# Values estimated by a neural network

SrLa2Al2O7 [I4/mmm], W on Al's site by ML-HSE06 (remark: further charges may be stable) -> (+/0) level relative to the valence band maximum 3.64 eV
GaFe2PtO6 [P1] by ML-HSE06 -> electronic dielectric constant 6.29
orthorhombic CaCl2 (010) on tetragonal AlInAs2 (001) [zincblende (100)] by ML-r²SCAN+rVV10 with HSE06 band edges -> valence band lineup (film measured from the substrate) -3.50 eV
MoTa gate on Al2O3, with 7 interfacial O atoms per nm² by ML-r2SCAN (remark: a learned potential made the glass) -> work of separation with slabs frozen at the interface geometry 2.02 J/m^2
film of NiSb2 on Si (001) by ML-r²SCAN with HSE06 band edges (remark: this method failed a lab check) -> n-type Schottky barrier height 0.62 eV
Na3Y2NpTe6 [C2/m] by ML-r²SCAN+rVV10 -> effective mass of a hole (m*_h) 1.81 m₀
PrHf2Ge3H3 [Pmmm] by ML-r2SCAN -> shear modulus G 71 GPa
BaFeNi4 [Cmmm] by ML-PBEsol -> shear modulus G 43.2 GPa
BiMg3Pt [P4/nmm], Mg and Pt on each other's sites, charge: 0 by ML-r2SCAN -> antisite pair formation energy (nearby sites) 2.38 eV
Pmmn Cu3Al(021) on R-3c Al2O3(11-23) by ML-r²SCAN+rVV10 with HSE06 band edges (remark: this method failed a lab check) -> n-type Schottky barrier height 4.14 eV
Si2TiGa [Fm-3m], (110)-oriented surface by an ML model of the study of adsorption in HSE06+D4 (starting from r²SCAN's structures) -> energy change on oxygen adsorption using the HSE06 hybrid functional with Grimme's D4 dispersion -1.26 eV
Zn4Pt3 [I4/mmm] by ML-PBEsol -> bulk resistivity at room temperature 6.0 uOhm cm